Estimated by a model fitted to DFT

## HfO2, S on interstitial sites carrying total charge 0, monoclinic
ML-predicted r2SCAN results
migration energy: 1.87 eV

## orthorhombic Si2N2O, interstitial C atoms in charge state 0
estimated HSE06 results
kinetic barrier to long-range diffusion: 1.25 eV

## GaN, mobile interstitial Mo in the +4 charge state, wurtzite
estimated r2SCAN results
energy barrier for diffusion (excluding formation): 1.66 eV

## HfZrO4 [Pc], Fe(i) in the +4 charge state, ordered ferroelectric
ML-r2SCAN results
diffusion barrier: 2.48 eV

## MgO [Fm-3m], Cl_O–V_O complex with charge +1, rock-salt
ML-estimated r2SCAN results
migration barrier: 4.59 eV

## SiC, +2 state of interstitial Ta, 4H
ML-r2SCAN results
diffusion barrier: 2.14 eV

## Si, Ag_Si bound to a nearest-neighbour Si vacancy in the +1 charge state, diamond-cubic
ML-r2SCAN results
migration energy: 1.31 eV

## Sc2O3, Fe on interstitial sites in the +2 charge state, bixbyite
estimated r2SCAN results
migration enthalpy: 1.31 eV

## fcc Ag, Ag-site La with an adjacent Ag vacancy
ML-predicted r2SCAN results
kinetic barrier to long-range diffusion: 0.98 eV

## GaAs [F-43m], interstitially diffusing Ge in the -2 charge state, zinc-blende
surrogate r2SCAN results
migration barrier: 0.93 eV

## ZnO [P63mc], Cu substituting Zn and migrating via a Zn vacancy in charge state -3, wurtzite
ML-estimated r2SCAN results
migration energy: 1.11 eV

## fluorite-type CoSi2, Co-site I with an adjacent Co vacancy
ML-r2SCAN results
long-range migration barrier: 2.87 eV

## hafnon, HfSiO4, N on the O site paired with a O vacancy [+3]
ML-estimated r2SCAN results
diffusion barrier: 2.13 eV

## fluorite CaF2, Ca-site Zr with an adjacent Ca vacancy in charge state 0
ML-predicted HSE06 results
rate-limiting migration barrier: 2.81 eV

## Ga2O3 [C2/m], B interstitial carrying total charge +1, β-phase
surrogate r2SCAN results
rate-limiting migration barrier: 1.36 eV

## ZnSe [F-43m], substitutional Ta on the Zn sublattice diffusing with a Zn vacancy in the -1 charge state, zinc-blende
ML-predicted r2SCAN results
migration barrier: 1.68 eV

## ZnTe [F-43m], W atom at an interstitial site, q = 0, zinc-blende
surrogate r2SCAN results
migration barrier: 1.07 eV

## Al2O3, interstitial I atoms with charge +1, θ-phase
ML-predicted HSE06 results
kinetic barrier to long-range diffusion: 0.3 eV

## ZrO2, interstitially diffusing Ge in the +2 charge state, monoclinic
ML-predicted r2SCAN results
activation energy for migration: 2.87 eV

## SnO [P4/nmm], Pt_int in the +1 charge state, tetragonal
ML-estimated r2SCAN results
migration enthalpy: 0.8 eV

## TaN, C_Ta with a neighbouring V_Ta, WC-type
ML-r2SCAN results
rate-limiting migration barrier: 3.69 eV

## BeO [P63mc], interstitial ruthenium diffusion, wurtzite, charge 0
ML-r2SCAN results
kinetic barrier to long-range diffusion: 1.12 eV

## Ir [Fm-3m], I_Ir–V_Ir pair, fcc
ML-estimated r2SCAN results
long-range migration barrier: 2.31 eV

## TiC, Na on the C site paired with a C vacancy, rock-salt
ML-predicted r2SCAN results
long-range migration barrier: 4.89 eV